ML estimates for possibly hypothetical materials (not simulated directly)

Task: estimate the ML-r²SCAN with HSE06 band edges result for the TiC/O-terminated diamond(110) metal-semiconductor junction (remark: this method failed a lab check).
Answer: φBn 3.67 eV

Q: What does ML-r²SCAN with HSE06 band edges give for the Y2In/CdZnTe2(001) metal-semiconductor junction (remark: this method failed a lab check)?
A: The φBn is 0.23 eV.

Task: estimate the ML-r²SCAN with HSE06 band edges result for the HfGa2/O-terminated diamond(100) metal-semiconductor junction (remark: this method failed a lab check).
Answer: φBn 3.02 eV

Task: estimate the ML-r²SCAN with HSE06 band edges result for Au5Sn on GaAs(110) (remark: this method failed a lab check).
Answer: φBn 0.84 eV